Every entry in this file is a machine-learned estimate of what the listed functional would return, not a calculated or measured result. Some random noise has been added.

According to ML-HSE06, the pair binding strength (energy by which the neutral pair lies below its separate neutral constituents) for the La vacancy next to the Te-on-O substitution in La2O3 (P-3m1) equals 2.2 eV.
The table lists the ML-HSE06 interstitial trapping energy for interstitial Hf trapped by a complex of one vacancy and three Si on adjoining lattice sites in Ge (Fd-3m) (remark: all defects neutral) as 3.84 eV.
In ML-r2SCAN, the segregation energy (final minus initial energy as the dopant leaves the semiconductor interior for the best interface site) associated with an interface between Ni3Sn4 and Si(001) containing Al on a host lattice site (remark: an idealized interface) is -1.2 eV.
For the Ru interstitial added to the vacancy-centred Te2V cluster in germanium, the ML-HSE06 trap binding energy (last interstitial only, all species neutral, positive if trapped) is about 2.2 eV.
Density functional theory with ML-HSE06 puts the neutral binding energy (referenced to the two isolated neutral defects, positive if pairing is favoured) for interstitial Li and interstitial C in adjacent positions in the ZnTe lattice at 1.7 eV.
For the Sn-on-Ge substitution sitting between the Mo (bcc) film and the Ge(110) surface (remark: an idealized interface), ML-r2SCAN gives the solute segregation energy (energy with the dopant at its preferred interface site less that with it in the semiconductor) as -0.8 eV.
If you need the film-substrate work of separation (including relaxation, with the impurity remaining on the surface where it is more stable) for Nb(110) deposited over 1/3 ML of C on BaF2(110) (fluorite structure) (remark: this method failed a lab check: a work of adhesion's change between two substrates), ML-r2SCAN+rVV10 gives 0.60 J/m².
ML-HSE06 defect-pair binding energy (all species neutral, positive for attraction) for a single vanadium atom replacing Be paired with interstitial Cr at nearest-neighbour distance in BeO (P63mc): 2.20 eV.
Method: ML-r2SCAN; property: bulk-to-interface transfer energy (dopant energy at the best interface site minus that in the semiconductor); structure: the Se-on-Si substitution at the Si(111) face beneath a layer of Pd5B2 (remark: an idealized interface); value: -1.8 eV.
Estimated dopant segregation energy (positive if the dopant prefers the semiconductor interior to every interface site) for N on the Si sublattice at the plane of contact between ErZn12 (relaxed from COD 1524775) and SiGe(110) (remark: an idealized interface) (ML-r2SCAN): -2.1 eV.
The interface segregation energy (lowest-energy interface site minus semiconductor bulk site) obtained with ML-r2SCAN for Si occupying one Ge site at the boundary between Ge(001) and a film of Er5Si3 (remark: an idealized interface) is about -0.2 eV.
In this work, the segregation energy per dopant atom for C on the Ge sublattice where ErGa3 (relaxed from COD 1525486) meets Ge(001) (remark: an idealized interface) at the ML-r2SCAN level is about -1.57 eV.
